Compound, Space group, Case, Functional, Remark, Result
"crystalline Hf3Zr on ZrO2, with 7 O/nm² at the interface", -, -, ML-r2SCAN, a learned potential made the glass; this method failed a lab check, EWF 3.49 eV
NdCuS2, Pnma, Nd-on-Cu antisite, ML-HSE06, further charges may be stable; 4f levels left out, acceptor ionization energy (0/-) 2.44 eV
"a-SiO2/(Ba,Lu)O_x/a-HfO2 (Ba:Lu = 75:25 in the interlayer)", -, -, ML-r2SCAN, a learned potential made the glass; this method failed a lab check; the HfO2 is largely crystalline, Vth change -1.128 V
Ti-Al-La-O glass (cation ratio Ti:Al:La = 72:18:10), -, -, ML-r2SCAN, a learned potential made the glass, static dielectric constant ε_0 25.5
W5RuIr4, P4/mmm, "neutral W monovacancy, tungsten chemical potential at its upper limit", ML-r2SCAN, -, defect formation enthalpy ΔH_f 2.78 eV
Sr2CaSbO6, P21/c, -, ML-r2SCAN, -, ω_p 0.63 eV
LaAl0.75Sc0.25O3/PbSn0.5Ti0.5O3 heterojunction on Ba0.5Sr0.5Hf0.75Ti0.25O3(001), -, -, an ML model of a dielectric-dependent hybrid with spin–orbit coupling, this method failed a lab check, E_c(second layer) - E_c(first layer) -1.86 eV
Cd3SeS2, Cmc2_1, -, ML-r2SCAN+rVV10, without LO-TO splitting, highest optical phonon frequency at Γ 286 cm-1